Compound & Symmetry & Theory & Static dielectric constant \\
\hline
monoclinic ScRbW$_{2}$O$_{8}$ & C2/m & ML-r2SCAN & 10.1 \\
Rb6Na4Cd6Pd3Br3Cl25 & P4/nbm & ML-r2SCAN and r2SCAN+rVV10 & 6.8 \\
orthorhombic Na$_{2}$ThMoO$_{6}$ & Cmc2$_{1}$ & ML-r2SCAN and HSE06 & 9.8 \\
Ge2SiO6 & P-421m & ML-r2SCANh & 10.8 \\
orthorhombic ordered K$_{0.8}$Na$_{1.2}$Mo$_{1.2}$W$_{0.8}$O$_{7}$ & Pbca & ML-r2SCAN & 7.8 \\
monoclinic NaSiNbO$_{5}$ & P2$_{1}$/c & ML-r2SCAN & 18.6 \\
AlZnCaLiS4 & Pc & ML-r2SCAN & 8.2 \\
monoclinic LaZrF$_{7}$ & C2/m & ML-r2SCAN & 8.5 \\
ThZr7S2O14 & P-1 & ML-PBE0 & 20.9 \\
triclinic Ba$_{3}$ScTi$_{3}$Zn$_{3}$FeF$_{27}$ & P-1 & ML-r2SCAN+U and HSE06 & 9.7 \\
triclinic CsK$_{2}$Ba$_{3}$V$_{3}$Se$_{12}$ & P-1 & ML-r2SCAN and r2SCAN+rVV10 & 11.2 \\
orthorhombic InSnI$_{4}$ & Pnma & ML-r2SCAN & 19.3 \\
LiAlS2 & P-4m2 & ML-r2SCAN and r2SCAN+rVV10 & 6.39 \\
KCu2VSe4 & Ama2 & ML-r2SCAN & 11.3 \\
tetragonal SrY$_{2}$In$_{2}$O$_{7}$ & P4$_{2}$/mnm & ML-r2SCAN & 20.2 \\
tetragonal AgAlS$_{2}$ & I-42d & ML-HSE06 & 7.4 \\
Cs2TeBr6 & Fm-3m & ML-r2SCAN and r2SCAN+rVV10 & 7.0 \\
trigonal BiThNbO$_{6}$ & P-31c & ML-r2SCAN & 77 \\
tetragonal ZnGaAlS$_{4}$ & I-4 & ML-r2SCANh & 7.7 \\
ZnInAlSeS3 & P-1 & ML-r2SCAN & 8.4 \\
orthorhombic Sr$_{5}$Sc$_{2}$Mn$_{3}$O$_{14}$ & Pnma & ML-HSE06 & 27.8 \\
monoclinic Mg$_{2}$ZnTe$_{3}$ & Cc & ML-r2SCAN and r2SCAN+rVV10 & 8.2 \\
Ca3Sc4W3O18 & P21 & ML-HSE06 & 27.7 \\
monoclinic ordered TmMg$_{3.5}$Cd$_{0.5}$S$_{9}$ & Pm & ML-r2SCAN+rVV10 & 12.3 \\
monoclinic BaMg$_{3}$TiN$_{4}$ & Cm & ML-r2SCAN & 16.7 \\
tetragonal Pr$_{2}$BrO$_{2}$F & I4$_{1}$22 & ML-r2SCAN and r2SCAN+rVV10 & 12.0 \\
triclinic EuMgGa$_{4}$Br$_{8}$Cl$_{8}$ & P-1 & ML-r2SCAN+rVV10 and HSE06 & 5.28 \\
monoclinic Gd$_{2}$Ge$_{2}$O$_{7}$ & C2/m & ML-r2SCAN and HSE06 & 10.6 \\
trigonal SrTiTeO$_{6}$ & P-31c & ML-r2SCAN & 12.5 \\
monoclinic Lu$_{12}$Ta$_{3}$TcO$_{28}$ & C2 & ML-r2SCANh & 19.0 \\
CrSeO4 & Cmcm & ML-PBEsol+U & 8.6 \\
monoclinic SrSb$_{2}$O$_{4}$ & P2$_{1}$/m & ML-r2SCAN+U and HSE06 & 11.6 \\